Calculated results with some random noise added

sapphire (Al2O3), Ca on Al's site next to N on O's site by approximate HSE06 -> binding energy (positive if they attract) (Ca_Al(-1) + N_O(0) → Ca_Al–N_O(-1)) -0.02 eV
4H-SiC, sulfur substituting for carbon beside boron substituting for silicon by approximate HSE06 -> complex binding energy for total charge +1 1.99 eV
zinc-blende GaAs, N_As substitution paired with S on the As site by approximate HSE06 (remark: the host may rearrange around N_As–S_As(-1)) -> transition level above valence band (+1/-1) 1.85 eV
monoclinic HfO2 [P21/c], complex of C on the O site and a N atom occupying an O site by approximate HSE06 (remark: a level of C_O–N_O may be missing) -> (+1/-3) level measured from the valence band maximum 3.86 eV
wurtzite AlN [P63mc], Li at an Al site next to O on the N site by approximate HSE06 -> pair binding energy (Li_Al(0) + O_N(+1) → Li_Al–O_N(+1)) 0.81 eV
crystalline InGaZnO4, with Ga and Zn ordered in rows, N atom occupying an O site next to Sn on the In site by approximate HSE06 -> association energy for N_O(0) + Sn_In(+1) → N_O–Sn_In(+1) -0.91 eV
β-Ga2O3, nearest-neighbour pair of Al occupying one Ga site and Ti substituting for Ga by approximate HSE06 -> transition level above valence band (+1/0) 3.34 eV
diamond-cubic Ge, Al on Ge's site next to interstitial Li by approximate HSE06 -> association energy for Al_Ge(-1) + Li_i(+1) → Al_Ge–Li_i(0) 0.18 eV
diamond cubic Si [Fd-3m], Zn_Si substitution next to interstitial O by approximate HSE06 -> binding energy (positive if they attract) (between neutral defects) 0.35 eV
wurtzite GaN, complex of C replacing a N atom and substitutional O on the N sublattice by approximate HSE06 -> ε(+1/0) − E_V 0.5 eV
Si3N4 [P63/m], S migration by the vacancy mechanism, β-phase, on N's site, paired with a vacancy of N, charge +2 by approximate HSE06 -> diffusion barrier (in all three dimensions) 5.22 eV
alpha-CaF2, V_F-V_F complex by approximate HSE06 -> binding energy (positive if they attract) (v_F(0) + v_F(0) → v_F–v_F(0)) 0.09 eV
α-quartz SiO2, 1NN complex of one N atom in place of a host O atom with the Hf-on-Si substitution by approximate HSE06 (remark: Hf_Si–N_O(+3) may not be converged) -> transition level below conduction band (+3/+2) 7.52 eV
zinc-blende GaP, O_P-S_P complex by approximate HSE06 -> fixed-charge binding energy for O_P(+1) + S_P(+1) → O_P–S_P(+2) 0.14 eV
InP, interstitial Ru atoms in the +1 charge state, zinc-blende, unpaired electrons: 3 by approximate r2SCAN (remark: The search reached its limit of time before it had tried every likely hop, so a lower path is likelier than usual) -> migration enthalpy (in all three dimensions) 0.62 eV
monoclinic ZrO2, Hf_Zr-Y_Zr pair by approximate HSE06 -> charge transition level (0/-1) below the conduction band minimum 4.85 eV
HfZrO4 [Pc], lanthanum in place of one hafnium atom next to substitutional strontium on the hafnium sublattice, an ordered alloy by approximate HSE06 (remark: the host may rearrange around La_Hf–Sr_Hf(+1)) -> ε(+1/0) − E_V 0.21 eV
bixbyite Sc2O3, complex of a vacant O site and N on the O sublattice at nearest-neighbour separation by approximate HSE06 -> (+1/0) level measured from the valence band maximum 3.59 eV
LaAlO3, mobile interstitial Ti [+4], rhombohedral by approximate r2SCAN (remark: In r2SCAN a form with the displaced host atom further from the guest, or the host further rearranged, lies up to 0.3 eV below the lowest compact form) -> long-range migration barrier (in all three dimensions) 2.82 eV
zinc-blende BN, complex of Mg substituting for B and a single C atom replacing N at nearest-neighbour separation by approximate HSE06 -> position of the 0/-1 level above the VBM 1.69 eV
rutile TiO2 [P42/mnm], complex of a single Mg atom replacing Ti and a single Mg atom replacing Ti at nearest-neighbour separation by approximate HSE06 (remark: sensitive to the host's soft mode; the host may rearrange around Mg_Ti–Mg_Ti(0); Mg_Ti–Mg_Ti(-4) may not be converged) -> location of ε(0/-4) above the valence band edge 0.6 eV
bixbyite In2O3, complex of hafnium substituting for indium and substitutional hafnium on the indium sublattice by approximate HSE06 -> complex binding energy with E_F at the conduction band's bottom -0.5 eV